Estimates, from a fitted model

For each compound: ML-estimated energy gap [eV]; ML-estimated formation enthalpy [eV/atom]
Cd2InO6Sb: 2.8 -1.7
Te2O3F2: 4.1 -1.5
Cs5GdMo4O16: 3.8 -2.4
Cs2Te0.85Se0.15: 3.2 -1.2
Sn0.25Ge0.75O2: 4.2 -2.0
BrHg3PSe4: 2.3 -0.29
In2PbSe6Si: 1.8 -0.58
AsLaMnS: 0.9 -1.5
BCuGaO4: 3.2 -2.0
Al2GaHgO8P: 4.8 -2.5
O3Te0.05W0.95: 2.8 -2.1
Si1.8Ge0.2Se3S: 2.4 -0.61
Cd0.96Zn0.04S (No. 186): 2.5 -0.79
Mn0.3Co0.7ZnGe2N4: 2.6 -0.32
CaVCr2Te2O10: 2.3 -2.1
Sr1.8Ca0.2FeTaO6: 2.3 -3.0